Predictions of a model fitted to DFT:

Task: estimate the ML-r2SCAN+rVV10 result for a NbP(001) (I41md)/Ge(100) (Fd-3m) stack.
Answer: dipole potential step across the interface -0.3 eV

Q: What does ML-r2SCAN+rVV10 give for Fm-3m Cu(100) on I-42d CuInS2(110)?
A: The dipole potential step across the interface is -0.2 eV.

Q: What does ML-r2SCAN+rVV10 give for Fd-3m C(100) on R-3m NaTlO2(10-14)?
A: The dipole potential step across the interface is 1.9 eV.

Task: estimate the ML-r2SCAN+rVV10 result for a Cr2AlC(0001) (P63/mmc)/SnO2(100) (P42/mnm) stack, lattice match 3.
Answer: dipole potential step across the interface -1.3 eV